Estimated by a model fitted to DFT

formula & functional & remark & result \\
\hline
Ra(100) (Im$\bar{3}$m)/TiO$_2$(100) (P4$_2$/mnm) & ML-estimated r²SCAN+rVV10 & this method failed a lab check: work of separation & work of interfacial separation 1.2 J/m^2 \\
Ti$_3$Al(10$\bar{1}$0) (P6$_3$/mmc)/TiO$_2$(100) (P4$_2$/mnm) & ML-estimated r²SCAN+rVV10 & this method failed a lab check: work of separation & work of interfacial separation 3.4 J/m^2 \\
Mo$_2$C(101) (Pbcn)/InS(101) (Pnnm) & ML-estimated r²SCAN+rVV10 & this method failed a lab check: work of separation & work of interfacial separation 2.4 J/m^2 \\
TiRe(100) (Pm$\bar{3}$m)/NbTe$_4$(100) (P4/mcc) & ML-estimated r²SCAN+rVV10 & - & work of interfacial separation 2.7 J/m^2 \\
P4/nmm ZrSiSe(001) on Fm-3m Au(110) & ML-estimated r²SCAN+rVV10 & - & work of interfacial separation 0.9 J/m^2 \\
Fm-3m La(110) on P2/c ScTaO4(010) & ML-estimated r²SCAN+rVV10 & this method failed a lab check: work of separation & work of interfacial separation 1.4 J/m^2 \\
Pa-3 PdAs2(111) on F-43m GaSb(111)A & ML-estimated r²SCAN+rVV10 & this method failed a lab check: work of separation & work of interfacial separation 1.5 J/m^2 \\
Cmcm YGe3(021) on Fm-3m SrO(100) & ML-estimated r²SCAN+rVV10 & this method failed a lab check: work of separation & work of interfacial separation 0.7 J/m^2 \\
Fm-3m SrTe(100) on P42/ncm AuBr(001) & ML-estimated r²SCAN+rVV10 & - & work of interfacial separation 0.2 J/m^2 \\
ThRh$_3$(110) (Pm$\bar{3}$m)/Cr$_3$C$_2$(101) (Pnma) & ML-estimated r²SCAN+rVV10 & - & work of interfacial separation 4.6 J/m^2 \\
ZrTe$_3$(10$\bar{1}$) (P2$_1$/m)/MnSb(10$\bar{1}$0) (P6$_3$/mmc) & ML-estimated r²SCAN+rVV10 & - & work of interfacial separation 0.9 J/m^2 \\
PrMg$_2$(110) (Fd$\bar{3}$m)/CuI(110) (F$\bar{4}$3m) & ML-estimated r²SCAN+rVV10 & this method failed a lab check: work of separation & work of interfacial separation 1.5 J/m^2 \\
CuPd(110) bonded to Zr-terminated aluminium diboride-structured ZrB$_2$(0001) & ML-estimated r²SCAN+rVV10 & this method has passed no lab check, and failed one on pairs that react & work of separation (WoS) 4.6 J/m^2 \\
Cu(111) (Fm$\bar{3}$m)/CdSe(111)A (F$\bar{4}$3m) & ML-estimated r²SCAN+rVV10 & this method failed a lab check: work of separation & work of interfacial separation 1 J/m^2 \\
C2/m TiO(20-1) on P4/mmm TaRu(110) & ML-estimated r²SCAN+rVV10 & - & work of interfacial separation 3.2 J/m^2 \\
Cu$_3$Au(111) (Pm$\bar{3}$m)/BaMg$_2$As$_2$(0001) (P$\bar{3}$m1) & ML-estimated r²SCAN+rVV10 & this method failed a lab check: work of separation & work of interfacial separation 1.3 J/m^2 \\
LiGa(100) (Fd$\bar{3}$m)/RuSe$_2$(100) (Pa$\bar{3}$) & ML-estimated r²SCAN+rVV10 & this method failed a lab check: work of separation & work of interfacial separation 1.7 J/m^2 \\
SmRh(111) (Pm$\bar{3}$m)/Ni$_3$Ge(100) (Pm$\bar{3}$m) & ML-estimated r²SCAN+rVV10 & - & work of interfacial separation 3.8 J/m^2 \\
Pb$_2$ZrTiO$_6$(110) (I4mm) [perovskite (100)]/AlInP$_2$(100) (P$\bar{4}$m2) [zincblende (110)] & ML-estimated r²SCAN+rVV10 & - & work of interfacial separation 1.4 J/m^2 \\
CdP$_2$(100) (Pna2$_1$)/BaSe$_3$(001) (P$\bar{4}$2$_1$m) & ML-estimated r²SCAN+rVV10 & - & work of interfacial separation 0.9 J/m^2 \\
NaHoS$_2$(10$\bar{1}$4) (R$\bar{3}$m)/TbN(100) (Fm$\bar{3}$m) & ML-estimated r²SCAN+rVV10 & - & work of interfacial separation 1 J/m^2 \\
LaScO$_3$(100) (Pnma)/InGaO$_3$(0001) (P6$_3$/mmc) & ML-estimated r²SCAN+rVV10 & - & work of interfacial separation 1.8 J/m^2 \\
Zn(0001) bonded to anti-rutile-structured Ti$_2$N(101) & ML-estimated r²SCAN+rVV10 & this method has passed no lab check, and failed one on pairs that react & work of separation (WoS) 2.5 J/m^2 \\
Pnma LaScO3(001) on R3m BaTiO3(11-20) & ML-estimated r²SCAN+rVV10 & - & work of interfacial separation 2.8 J/m^2 \\